Surrogate-model predictions.

Calculations on P63mc MoN(10-10) on C2/m SrBi2O4(100), fit 2 with ML-r2SCAN+rVV10 yield an interface dipole potential of 2.00 eV.
Calculations on Ru(10-11) deposited on BiGaO<sub>3</sub>(001) with ML-r2SCAN+rVV10 yield an interface dipole potential of -0.07 eV.
With ML-r2SCAN+rVV10, we obtain for Fd-3m MgCu2(100) on R-3m Ca2AsI(10-14) an interface dipole potential of 1.33 eV.
Calculations on P63mc CdS(10-10) on I4/mmm PbF4(001) with ML-r2SCAN+rVV10 yield an interface dipole potential of -2.56 eV.
Calculations on SrS(100) deposited on CuGaSe<sub>2</sub>(110), lattice match 2 with ML-r2SCAN+rVV10 yield an interface dipole potential of -1.59 eV.
Calculations on triclinic HfZrO<sub>4</sub>(001) [baddeleyite (001)] deposited on Ge(111) with ML-r2SCAN+rVV10 yield an interface dipole potential of -0.51 eV.
With ML-r2SCAN+rVV10, we obtain for AlB<sub>2</sub>(0001) deposited on InOF(100) an interface dipole potential of -0.74 eV.
Calculations on TbZn(110) deposited on Tb<sub>2</sub>O<sub>2</sub>Te(103) with ML-r2SCAN+rVV10 yield an interface dipole potential of 0.70 eV.
With ML-r2SCAN+rVV10, we obtain for Pm-3m YMg(100) on R-3m RbErS2(0001) an interface dipole potential of 1.47 eV.
With ML-r2SCAN+rVV10, we obtain for GaAs(110) deposited on Si(110), lattice match 2 an interface dipole potential of -0.38 eV.
With ML-r2SCAN+rVV10, we obtain for Cu<sub>3</sub>NbS<sub>4</sub>(100) deposited on CoAsS(010) an interface dipole potential of -0.55 eV.
With ML-r2SCAN+rVV10, we obtain for ScPtSb(110) deposited on BaF<sub>2</sub>(110), lattice match 2 an interface dipole potential of 2.57 eV.